# Neural-network predictions for known or invented materials (not first-principles results)

Q: What does ML-r2SCAN and PBEsol+U give for LiInCr4S8 (F-43m)?
A: The phonon contribution to the static permittivity is 2.53.